Predictions of a model fitted to DFT for known or invented materials (not calculations).

formula; symmetry; theory; resistivity ρ at 300 K [μΩ·cm]
ScPdSe; P213, No. 198; ML-r²SCAN; 97
Nd2Sc4Co2Cu4Si; Cmcm, No. 63; ML-r²SCAN; 95
BaAg7Zn5; Imm2, No. 44; ML-PBEsol+SOC; 20.6
SrMnNiGe2; I-4m2, No. 119; ML-r²SCAN; 49
Sc5Ru6Si; Immm; ML-PBEsol; 17.8
Nb3Co2Ge3IrRh3; F-43m, No. 216; ML-PBEsol; 128
Mn2CoIn; F-43m, No. 216; ML-PBEsol+SOC; 41.8
ZrN; P63/mmc, No. 194; ML-r²SCAN; 31.3
ZnIn2SnSb4; P4/mmm, No. 123; ML-r²SCAN; 35.6
Ca5Nb2InGe3As; P3, No. 143; ML-r²SCAN; 116
CrMnPt2; P4/mmm; ML-PBEsol; 11.7
Sr2LaInN; P4/mmm, No. 123; ML-PBEsol; 71
CaCu6Sb2; P4/mmm, No. 123; ML-r²SCAN; 17.4
Ti2RhAu6; Pnnm, No. 58; ML-PBEsol; 44.6
NiPd5; P-62c, No. 190; ML-PBEsol; 9.3
HfBiGe2; P4/nmm, No. 129; ML-r²SCAN; 28.3
SbNbI; P42/mmc; ML-PBEsol+SOC; 77
Ta2VRu; P4/mmm, No. 123; ML-r²SCAN; 10.9
Ca3Ga5; Cmcm, No. 63; ML-r²SCAN; 33.0
Pr5In5Ga4Ag6; Fm-3m, No. 225; ML-r²SCAN; 66
SnC; Fm-3m; ML-r²SCAN; 19.0
MgNi3B2; Cccm, No. 66; ML-PBEsol+SOC; 26.4
Nowotny phase Mo5Si3C; -; ML-r²SCAN; 72
Th7Ta5B17Pt14C7; Pmma, No. 51; ML-r²SCAN; 55